At the ML-hybrid DFT (HSE06) level, Pa2VFe2AsO12 (space group P42nm, no. 102) shows an electronic permittivity of 5.21.
At the ML-DFT (r2SCAN) level, LiAuGe2Br6 (space group Pa-3, no. 205) shows an electronic permittivity by r2SCAN of 4.01.
At the ML-DFT (r2SCAN) level, SrLi2SiS4 (space group P3121, no. 152) shows an electronic permittivity by r2SCAN of 4.21.
At the ML-hybrid DFT (HSE06) level, K4NaPa2TlCdSe9 (space group P-1, no. 2) shows an electronic permittivity of 5.43.
At the ML-DFT (r2SCAN) level, Sr4HfTi3O12 (space group R3m, no. 160) shows an electronic permittivity of 5.05.
According to ML-HSE06, on the structure from r2SCAN+U, Na5Mn2GaF12 (space group P-1, no. 2) has an electronic permittivity of 2.01.
At the ML-hybrid DFT (HSE06) level, Cs3BrCl2 (space group Fm-3m, no. 225) shows an electronic permittivity of 2.36.
According to ML-DFT (r2SCAN), Li2AgYBr6 (space group C2) has an electronic permittivity by r2SCAN of 3.52.
According to ML-hybrid DFT (HSE06), (NH4)2Zn(AsO3F)2·2H2O (space group C2/m, no. 12) has an electronic permittivity of 2.45.
At the ML-DFT (r2SCAN) level, MnTi7O16 (space group Cc, no. 9) shows an electronic permittivity by r2SCAN of 6.48.
At the ML-hybrid DFT (HSE06) level, Cs3Ti2NiBr11 (space group Amm2, no. 38) shows an electronic permittivity of 3.51.
At the ML-r2SCAN+U and PBEsol+U level, Mg2Te3O8 (space group P4/nnc, no. 126) shows an electronic permittivity of 3.90.